Machine-learning estimates (not calculations)

Calculations on CaLa4Mg2Co12 intermetallic (space group C2/m) with ML-r²SCAN yield a reflectance at 633 nm of 56 %. Calculations on BaNi5Zn7 intermetallic (space group R-3) with ML-r²SCAN yield a reflectance at 633 nm of 60 %. Calculations on Ba2Au4YSb3 (barium gold yttrium antimonide) (space group P-1) with ML-r²SCAN+rVV10 yield a reflectance at 633 nm of 48 %. With ML-r²SCAN, we obtain for Be3In2O4 (space group I-4m2) a reflectance at 633 nm of 36 %. Calculations on Nb2Rh3Au intermetallic (space group P63/mmc) with ML-r²SCAN yield a reflectance at 633 nm of 63 %. Calculations on Sc8P3C4 (space group C2/m) with ML-r²SCAN yield a reflectance at 633 nm of 41 %. With ML-r²SCAN, we obtain for BaSr3La4Ga4Rh12 (space group P-4m2) a reflectance at 633 nm of 53 %. Calculations on La16Te7SeO8 (space group P-1) with ML-r²SCAN+rVV10 yield a reflectance at 633 nm of 28 %. With ML-r²SCAN, we obtain for Cs2LuIrO6 (cesium lutetium iridium oxide) (space group Fm-3m) a reflectance at 633 nm of 36 %. Calculations on HfTi2Mo3Si12 (hafnium titanium molybdenum silicide) (space group C222) with ML-r²SCAN yield a reflectance at 633 nm of 48 %. Calculations on Sr15Pa2Mn6Sb7 (strontium protactinium manganese antimonide) (space group F-43m) with ML-r²SCAN yield a reflectance at 633 nm of 35 %. Calculations on TaW2Rh3 intermetallic (space group P4/mmm) with ML-r²SCAN yield a reflectance at 633 nm of 61 %. With ML-r²SCAN, we obtain for Ta5Nb5Mo2 intermetallic (space group P-1) a reflectance at 633 nm of 55 %. Calculations on SrCu2GaMg intermetallic (space group P-4m2) with ML-r²SCAN yield a reflectance at 633 nm of 77 %. Calculations on CaAgAs (calcium silver arsenide) (space group P-6m2) with ML-r²SCAN+rVV10 yield a reflectance at 633 nm of 41 %. With ML-r²SCAN, we obtain for Ru3PtNi4 intermetallic (space group Pmmm) a reflectance at 633 nm of 76 %. Calculations on Zr6NiIn2 intermetallic (space group P-62m) with ML-r²SCAN yield a reflectance at 633 nm of 53 %. With ML-r²SCAN, we obtain for CaPt2Sb (calcium platinum antimonide) (space group Pnma) a reflectance at 633 nm of 49 %. With ML-r²SCAN, we obtain for Hf2PbC (hafnium lead carbide) (space group Imm2) a reflectance at 633 nm of 50 %. With ML-r²SCAN, we obtain for Sr2Ca2Cu5PtAu3 (space group P4/mmm) a reflectance at 633 nm of 57 %. Calculations on Ca3Pt2 intermetallic (space group P4/mmm) with ML-r²SCAN yield a reflectance at 633 nm of 65 %. Calculations on Ca3Mg5Sc4Zn3W3 (space group Amm2) with ML-r²SCAN yield a reflectance at 633 nm of 61 %. Calculations on Mg2Rh3IrSn4 intermetallic (space group P-4m2) with ML-r²SCAN yield a reflectance at 633 nm of 55 %. Calculations on SrCaPtAl intermetallic (space group Amm2) with ML-r²SCAN yield a reflectance at 633 nm of 59 %.